Output of a DFT surrogate for possibly hypothetical materials (not simulated directly).

[ML-r²SCAN] Nb6SiC3 in P21/m, no. 11: electron-phonon resistivity at 300 K = 85 micro-ohm cm
[an ML model of a dielectric-dependent hybrid + spin-orbit coupling] interface of β-(AlxGa1−x)2O3 (x = 0.375) with β-AlGaO3 (substrate: β-Al1.25Ga0.75O3(001)) (remark: this method failed a lab check): conduction band offset (β-AlGaO3 relative to β-Al0.75Ga1.25O3) = 0.3 eV
[ML-r²SCAN+rVV10 with HSE06 band edges] I4mm BaSrTi2O6(100) [perovskite (110)] on R-3m LaCuO2(01-12): valence band offset (BaSrTi2O6 relative to LaCuO2) = -1.2 eV
[ML-HSE06 + spin-orbit coupling] interface of Al0.8125Ga0.1875As0.25Sb0.75 with InxAl1−xSb (x = 0.1875) (substrate: GaSb(001)) (remark: this method failed a lab check): conduction band offset (In0.1875Al0.8125Sb relative to Al0.8125Ga0.1875As0.25Sb0.75) = 0.1 eV
[ML-r²SCAN] La4TiSn2O12 in P-1, no. 2 (remark: without LO-TO splitting): highest optical phonon frequency at Γ = 712 cm^-1
[ML-r²SCAN] Ba7Zr3Zn5Rh5 in Cm: bulk elastic modulus = 31 GPa
[ML-HSE06] BiP2O7 in P21/c: predicted energy gap = 0.3 eV
[ML-r²SCAN+rVV10] P42/mnm TiO2(100) grown on Fd-3m Ge(100) (remark: this method failed a lab check): work of separation per unit area = 0.8 J m⁻²
[ML-r²SCAN+rVV10] Fe3La in I212121: formation enthalpy = 0.1 eV per atom
[ML-r²SCAN+rVV10 with HSE06 band edges] P63cm YInO3(11-20)/Fdd2 Ba3P4(110): valence band offset (YInO3 relative to Ba3P4) = -2.9 eV
[ML-HSE06] Be3Zn2TeSe4(112) slab in Imm2, no. 44, from the bulk band edges: ionization potential (IP) = 5.9 eV
[ML-r²SCAN] LaCu4 in I4/mmm, no. 139: ω_p = 5.1 eV
[ML-r²SCAN+rVV10] Pnma GeSe(100) grown on P6/mmm LaZn5(10-10) (remark: this method failed a lab check): work of separation per unit area = 1.4 J m⁻²
[ML-r²SCAN+U] Cu2Pd(AsO4)2 in P-1, no. 2: electron effective mass m* = 6 m_0
[ML-r²SCAN] TiCu2Zn in Fm-3m, no. 225, neutral missing Ti atom, Ti-rich: formation enthalpy = 1.8 eV
[ML-r²SCAN] WB–In2AsP(001) interface: γ_int = 1.7 J m⁻²